{"compound": "W₃Al–SiO₂ interface", "method": "ML-r2SCAN", "remark": "a learned potential made the glass", "W_sep (unrelaxed) [J m⁻²]": 1.24}
{"compound": "Y₃Tl–Al₂O₃ interface", "method": "ML-r2SCAN", "remark": "a learned potential made the glass", "W_sep (unrelaxed) [J m⁻²]": 3.30}
{"compound": "In3Ag on amorphous HfO2", "method": "ML-r2SCAN", "remark": "a learned potential made the glass", "W_sep (unrelaxed) [J m⁻²]": 0.45}
{"compound": "Co₃Mo–ZrO₂ interface, interfacial oxygen 4.5 nm⁻²", "method": "ML-r2SCAN", "remark": "a learned potential made the glass", "W_sep (unrelaxed) [J m⁻²]": 2.82}
{"compound": "Al₃Co–ZrO₂ interface, interfacial oxygen 7 nm⁻²", "method": "ML-r2SCAN", "remark": "a learned potential made the glass", "W_sep (unrelaxed) [J m⁻²]": 3.16}
{"compound": "BeCu on amorphous Al2O3", "method": "ML-r2SCAN", "remark": "a learned potential made the glass", "W_sep (unrelaxed) [J m⁻²]": 2.09}
{"compound": "Bi₃Sc–Al₂O₃ interface", "method": "ML-r2SCAN", "remark": "a learned potential made the glass", "W_sep (unrelaxed) [J m⁻²]": 0.99}
{"compound": "largely disordered Au₃Al–ZrO₂ interface, interfacial oxygen 2 nm⁻²", "method": "ML-r2SCAN", "remark": "a learned potential made the glass", "W_sep (unrelaxed) [J m⁻²]": 3.22}
{"compound": "crystalline IrMo–Al₂O₃ interface", "method": "ML-r2SCAN", "remark": "a learned potential made the glass", "W_sep (unrelaxed) [J m⁻²]": 2.37}
{"compound": "Tl₃Ta–ZrO₂ interface", "method": "ML-r2SCAN", "remark": "a learned potential made the glass", "W_sep (unrelaxed) [J m⁻²]": 0.49}
{"compound": "CdSc on amorphous HfSiO4", "method": "ML-r2SCAN", "remark": "a learned potential made the glass", "W_sep (unrelaxed) [J m⁻²]": 2.16}
{"compound": "largely disordered Hf₃Ba–ZrO₂ interface", "method": "ML-r2SCAN", "remark": "a learned potential made the glass", "W_sep (unrelaxed) [J m⁻²]": 4.12}
{"compound": "SbTl on amorphous HfO2", "method": "ML-r2SCAN", "remark": "a learned potential made the glass", "W_sep (unrelaxed) [J m⁻²]": 0.30}
{"compound": "AlAu on amorphous SiO2", "method": "ML-r2SCAN", "remark": "a learned potential made the glass", "W_sep (unrelaxed) [J m⁻²]": 0.65}
{"compound": "Ni₃Ru–ZrO₂ interface", "method": "ML-r2SCAN", "remark": "a learned potential made the glass", "W_sep (unrelaxed) [J m⁻²]": 1.98}
{"compound": "crystalline PtW on amorphous ZrO2", "method": "ML-r2SCAN", "remark": "a learned potential made the glass", "W_sep (unrelaxed) [J m⁻²]": 3.04}